Output of a DFT surrogate (not simulated directly).

ML-r²SCAN+rVV10 run on Fm-3m NdSe(100) on I4/mmm Ba2SnO4(001) (remark: this method failed a lab check) finished: interface separation energy = 0.7 J/m^2